Estimates, from a fitted model

For each compound: ML-estimated energy of formation [eV/at.]; ML-estimated average atomic volume [Å^3]; ML-estimated thermal conductivity κ [W/m·K]
BaSr3Sn2, -0.69 39 0.78
LaPt4, -0.71 18.5 22.2
InCl4, -1.15 28 1.32
Li3Tl2H3Cl8, -1.28 22 0.50
Ba0.9Sr0.1As2F12, -2.71 14.9 1.24
Y3O4 (space group C2/m), -3.84 14.2 5.5
MoRh, -0.19 14.4 70
Ca2TiO4, -3.43 12.3 3.25
CdCu2, -0.03 14.4 179
PrB2 (space group P6/mmm), -0.56 13.3 28.9
CaYb2V4O14, -2.98 13.5 2.94
Hf0.95Zr0.05C0.982, -1.09 12.8 33.2
Ni(PO3)2, -2.20 11.4 5.8
V6Cd10O25 (space group P-6), -1.95 13.2 2.63
Ti4Ge2O9F2, -2.86 11.9 2.23
Ga1.9Si0.1O3, -2.30 10.7 6.3